Output of a DFT surrogate (not calculations)

crystal	space group	case	functional	result
La₃Ni₂AmS₈	Pm, No. 6	-	ML-HSE06	estimated band gap 0.17 eV
GeAs₂Te₄	P4₂/m, No. 84	interstitial As diffusion, ion charge: 2, path: the easiest	ML-r2SCAN on a learned potential's paths	migration barrier 0.52 eV
Cr3PdRh2S7	Fd-3m	-	ML-r2SCAN+rVV10	formation energy -0.75 eV/atom
C₂HAuN₄O₂	P2₁/c, No. 14	-	ML-r2SCAN+rVV10	electron effective mass 3.4 m_e